# A fitted model's guesses (not first-principles results)

Compound	Functional	Minimum atom–atom distance between film and substrate [Å]
tetragonal CuBSe₂(110) on a cubic V₃Sb(100) substrate	ML-r2SCAN+rVV10	2.19
I4/mcm Cr5B3(001) on I4/mmm TiGa3(101)	ML-r2SCAN+rVV10	2.38
cubic indium antimonide (110) on a hexagonal cadmium selenide (101̄0) substrate	ML-r2SCAN+rVV10	2.70
Fm-3m PtIn2(110) on P-6m2 WC(10-10)	ML-r2SCAN+rVV10	2.15
rhombohedral trinickel diselenide (101̄1) on an orthorhombic molybdenum trioxide (100) substrate	ML-r2SCAN+rVV10	1.95
P63/mmc Mg(0001) on Cmc21 Gd3GaO6(110)	ML-r2SCAN+rVV10	2.02
orthorhombic thorium diselenide (101) on a cubic palladium(100) substrate	ML-r2SCAN+rVV10	2.37
cubic aluminum arsenide (110) on a trigonal lanthanum oxide (011̄1) substrate	ML-r2SCAN+rVV10	1.75
P-4m2 AlGaAs2(100) [zincblende (110)] on P-3m1 Ge2Sb2Te5(0001)	ML-r2SCAN+rVV10	3.02
orthorhombic calcium sulfate (100) on a triclinic HZO(110) [baddeleyite (110)] substrate	ML-r2SCAN+rVV10	2.19
P4/mmm MnAl(001) on Pnma BaSi2O5(100)	ML-r2SCAN+rVV10	2.21
cubic LiGa(111) on a cubic cobalt monosilicide (110) substrate	ML-r2SCAN+rVV10	2.31
tetragonal La₂Pd₂O₅(111) on an orthorhombic La₃TaO₇(001) substrate	ML-r2SCAN+rVV10	2.10
4H silicon carbide (0001)B on an orthorhombic zinc orthostannate (011) [spinel (111)] substrate	ML-r2SCAN+rVV10	1.67
cubic potassium chloride (110) on a hexagonal titanium silicon carbide (0001) substrate	ML-r2SCAN+rVV10	2.51
hexagonal rhenium(0001) on a tetragonal silver indium telluride (001) substrate	ML-r2SCAN+rVV10	2.65
rhombohedral molybdenum disulfide (0001) on a trigonal boron oxide (011̄1) substrate	ML-r2SCAN+rVV10	3.00
P21/m PbTi3O7(001) on P63mc InN(10-10)	ML-r2SCAN+rVV10	1.95
orthorhombic yttrium orthoferrite (100) on a cubic cuprous oxide (110) substrate	ML-r2SCAN+rVV10	1.83
tetragonal bismuth oxytelluride (103) on a cubic strontium oxide (100) substrate, coincidence cell 2	ML-r2SCAN+rVV10	2.27
C2/m SrBi2O4(100) on Fd-3m MgCu2(110), fit 2	ML-r2SCAN+rVV10	1.91
orthorhombic BaPdS₂(010) on a monoclinic V₂Se₉(110) substrate	ML-r2SCAN+rVV10	2.51
hexagonal Ti₂AlN(0001) on a hexagonal niobium disilicide (0001) substrate, coincidence cell 3	ML-r2SCAN+rVV10	2.49
tetragonal Ba₂ZnN₂(110) on a cubic cobalt aluminate (111) substrate	ML-r2SCAN+rVV10	1.82
orthorhombic hafnium digermanide (010) on a cubic HoHg(100) substrate, coincidence cell 2	ML-r2SCAN+rVV10	2.84
cubic rubidium fluoride (100) on a cubic magnesium germanide (110) substrate	ML-r2SCAN+rVV10	2.00
cubic sodium chloride (110) on a monoclinic hafnium triselenide (001) substrate	ML-r2SCAN+rVV10	3.28
Fm-3m PbTe(100) on Pnma LaLuO3(100)	ML-r2SCAN+rVV10	2.34
rhombohedral molybdenum diboride (101̄1) on a cubic K₂Pt(111) substrate	ML-r2SCAN+rVV10	2.38
tetragonal AlGaAs₂(112) [zincblende (110)] on a monoclinic bismuth vanadate (110) substrate	ML-r2SCAN+rVV10	1.76
tetragonal magnesium germanium phosphide (001) on a tetragonal lead fluorobromide (001) substrate	ML-r2SCAN+rVV10	2.53
Fm-3m BaF2(111) on Pbcn BiVO4(010)	ML-r2SCAN+rVV10	2.28